Approximate values from a learned model for possibly hypothetical materials (not calculations).

According to ML-r2SCAN+rVV10, a film of Rb2O(110) [Fm-3m] on TiSi(001) [Pnma] (remark: this method failed a lab check) has an ideal work of separation (W_sep) of 1.62 J/m^2.
According to ML-r2SCAN+rVV10, a film of MgBr2(0001) [P-3m1] on ZnS(10-10) [P63mc] [4H polytype], fit 3 (remark: this method failed a lab check) has an ideal work of separation (W_sep) of 0.20 J/m^2.
At the ML-r2SCAN+rVV10 level, a film of TbHg(100) [Pm-3m] on Nd2O2S(0001) [P-3m1] (remark: this method failed a lab check) shows an ideal work of separation (W_sep) of 1.69 J/m^2.
At the ML-r2SCAN+rVV10 level, a film of InSe(0001) [P-6m2] on HfRu(110) [Pm-3m] (remark: this method failed a lab check) shows an ideal work of separation (W_sep) of 1.70 J/m^2.
According to ML-r2SCAN+rVV10, a film of RhSi(100) [P213] on KH(110) [Fm-3m] (remark: this method failed a lab check) has an ideal work of separation (W_sep) of 1.15 J/m^2.
At the ML-r2SCAN+rVV10 level, Pbcn W2C(101) on I-42d ZnSnSb2(110), fit 3 (remark: this method failed a lab check) shows an ideal work of separation (W_sep) of 2.53 J/m^2.
At the ML-r2SCAN+rVV10 level, a film of PrOBr(001) [P4/nmm] on Li3NbO4(100) [I-43m] (remark: this method failed a lab check) shows an ideal work of separation (W_sep) of 0.30 J/m^2.
According to ML-r2SCAN+rVV10, a film of LaTe(100) [Fm-3m] on HoAs(100) [Fm-3m] (remark: this method failed a lab check) has an ideal work of separation (W_sep) of 0.99 J/m^2.
At the ML-r2SCAN+rVV10 level, a film of BaF2(111) [Fm-3m] on GaS(0001) [P63/mmc] (remark: this method failed a lab check) shows an ideal work of separation (W_sep) of 0.23 J/m^2.
According to ML-r2SCAN+rVV10, Pm-3m VRh3(111) on P63/mmc Sc2O2S(0001), fit 2 (remark: this method failed a lab check) has an ideal work of separation (W_sep) of 1.54 J/m^2.
At the ML-r2SCAN+rVV10 level, a film of Mo2N(001) [I41/amd] on La2Si2O7(011) [P21/c] (remark: this method failed a lab check) shows an ideal work of separation (W_sep) of 1.02 J/m^2.
According to ML-r2SCAN+rVV10, a film of CaS(100) [Fm-3m] on PbF2(111) [Fm-3m] (remark: this method failed a lab check) has an ideal work of separation (W_sep) of 0.79 J/m^2.
At the ML-r2SCAN+rVV10 level, Fm-3m NaCl(110) on P-3m1 TiS2(0001) (remark: this method failed a lab check) shows an ideal work of separation (W_sep) of 0.22 J/m^2.
At the ML-r2SCAN+rVV10 level, a film of CaSnF6(01-12) [R-3] on ZrS2(0001) [P-3m1] (remark: this method failed a lab check) shows an ideal work of separation (W_sep) of 0.21 J/m^2.
At the ML-r2SCAN+rVV10 level, a film of RbDyS2(0001) [R-3m] on PbTiO3(100) [P4mm] (remark: this method failed a lab check) shows an ideal work of separation (W_sep) of 0.35 J/m^2.
According to ML-r2SCAN+rVV10, P4/nmm BiOCl(001) on Pnnm FeAs2(101) (remark: this method failed a lab check) has an ideal work of separation (W_sep) of 0.41 J/m^2.